Estimates from a network trained on simulations (not simulated directly).

ML-RPBE predicts that the (001) surface of Sm5Zn4In [P4/mmm] has an adsorption energy of N by RPBE of -1.62 eV. an ML model of the study of adsorption in HSE06+D4 (starting from r2SCAN's structures) predicts that the (110) face of Ga3Ni4Sr [Im-3m] has an adsorption energy of H by HSE06+D4 of -0.87 eV. an ML model of the study of adsorption in HSE06 (starting from r2SCAN+rVV10's structures) gives the (101) face of MnRuSb2 [Pnnm] an adsorption energy of S by HSE06 of -1.10 eV. ML-RPBE predicts that the (110) surface of Y3Mn2Au3 [P4/mmm] has an adsorption energy of CO by RPBE of -1.29 eV. an ML model of the study of adsorption in HSE06+D4 (starting from r2SCAN's structures) predicts that the (20-1) face of Au2Ba8Ir [C2/m] has an adsorption energy of HCOO by HSE06+D4 of -3.44 eV. ML-r²SCAN predicts that the (110) face of CoNTi2 [P4/mmm] has an adsorption energy of H by r2SCAN of -0.85 eV. ML-RPBE predicts that the (101) face of AsO4Rh [I4_1/amd] has an adsorption energy of O by RPBE of 2.48 eV. ML-RPBE gives the (101) face of AlCa2NaO8Ta [Imma] an adsorption energy of H by RPBE of -2.43 eV. ML-RPBE predicts that the (210) surface of NbFeAs [Pnma] has an adsorption energy of O by RPBE of -0.92 eV. ML-RPBE gives the (11-20) face of C2GeNb4S [P-6m2] an adsorption energy of O by RPBE of -1.44 eV. an ML model of the study of adsorption in HSE06+D4 (starting from r2SCAN's structures) predicts that the (101) face of yttrium tetraboride [Pnma] has an adsorption energy of O by HSE06+D4 of -2.79 eV. ML-RPBE predicts that the (0001) face of Fe6OPb2 [P-3m1] has an adsorption energy of F by RPBE of -0.46 eV.